Q: What does ML-r²SCAN give for a (11-20)-oriented surface of trigonal AlHf4N5 (P3m1)?
A: The surface energy is 1.97 J/m².